Approximate values: calculated results with some random noise added.

The short answer is that the approximate PBE0 (0/2-) level relative to the valence band maximum for Ca on Hf's site next to S on O's site in monoclinic HfO2 (P21/c) is 2.88 eV.
Based on approximate DFT-HSE06, the binding energy of the complex (> 0 is attractive) for neutral defects for the Y_Al–O_N complex in wurtzite aluminum nitride is estimated at about 1.20 eV.
Density functional theory with approximate DFT-HSE06 puts the segregation energy E_seg from the AlN interior for P in place of N at the interface of AlN on GaN(0001) (2.85×10¹⁴ per cm²) at -1.45 eV.
Note that the approximate DFT-r2SCAN migration barrier for 3D percolation for Ga_i diffusion in garnet YAG (q=+3) is 1.06 eV.
The predicted binding energy of the complex (> 0 is attractive) for Al_Ti^{-} + Nb_Ti^{+} ⇌ (Al_Ti–Nb_Ti)^{0} for the Nb_Ti–Al_Ti complex in rutile titanium dioxide (P42/mnm) (remark: sensitive to the host's soft mode), using approximate DFT-HSE06, is 0.54 eV.
The conduction band lineup (In0.1875Ga0.8125P measured from Ge) that approximate HSE06 with spin–orbit coupling assigns to the Ge/InxGa1−xP (x = 0.1875) heterojunction on Ge(110) (remark: this method failed a lab check: barrier for electrons) is 0.12 eV.
For sulfur substituted for arsenic at the interface of Al0.5Ga0.5As grown on GaAs(001) (1.56×10¹⁴ cm⁻²), the segregation energy E_seg from the Al0.5Ga0.5As interior expected from approximate DFT-HSE06 is about 0.0 eV.
System: Ga migration by the vacancy mechanism in In2O3 (Ia-3, bixbyite, on In's site, paired with a vacancy of In, charge -3); functional: approximate DFT-HSE06; highest transition state energy for dopant hopping: 1.4 eV.
The approximate DFT-r2SCAN result for the upper limit of the migration energy for three-dimensional diffusion of the Se–vacancy pair moving on the S sublattice in bulk 2H-molybdenum disulfide (q=0) (remark: At the highest saddle the closed shell isn't the lowest electronic state; If the spin changes on the way, to 2 unpaired electrons, the barrier in r2SCAN could be as low as 2.49 eV; If the spin changes on the way, to 2 unpaired electrons, the barrier in HSE06 could be as low as 2.41 eV) is about 4.97 eV.
Approximate DFT-r2SCAN migration barrier for 3D percolation for K_i diffusion in zinc-blende cadmium telluride (q=+1): 0.6 eV.
